Estimates, from a fitted model

For each compound: ML-estimated atomic volume [Å^3]; ML-estimated volume modulus [GPa]
Ga1 O2 = 10.30 190
Bi6 Ge4 Te15 Zn2 = 30.2 37
As1 Cd1 F1 Mg1 O4 (Cc, #9) = 12.38 90
Ag4 S4 Ti1 = 21.3 46
K3 Nb5 O14 = 14.67 100
AlAg8PSe8 = 22.9 40
Cu2AuSb = 16.33 100
BaCu3Ge4O12 = 12.49 90
KYSCl2O4 = 19.80 27
F4 Rb1 Tl1 (P31, #144) = 17.47 38
Ba2 P5 Pt6 = 19.10 120
Cd5 Nd1 (P6/mmm, #191) = 23.3 59
GdCo3.78Ni1.22 = 14.04 140
Cu3 F10 K4 = 14.13 48
SrAlFeO4 = 14.07 90
K3 P1 Ta2 Te11 = 33.8 18
AgAuBr0.06Cl5.94Cs2 = 29.9 18
Be1 Mn1 S2 = 17.51 78
Cd0.9Zn0.1Se = 27.5 54
Dy3Te4O12F = 15.58 61
YbZn3O = 15.44 90
Y4Bi2O9 = 15.25 90
Ag2 Co2 F6 S1 = 13.57 64
Al8 Ba3 In2 O18 = 13.94 100
SrP4Au2 = 21.1 53
Ca1 Ge4 Mn1 O10 = 12.65 110
V7Tl3O15 = 14.15 48
NdPb6BrO7 = 20.8 35
Ba3 Ga1 Na3 P4 (P63mc, #186) = 27.6 38
Ge1 Rb1 Se6 = 29.4 16
Ag2 Nd2 O2 S1 Se1 = 18.57 79
Ge1 Na2 Se4 Zn1 = 23.9 29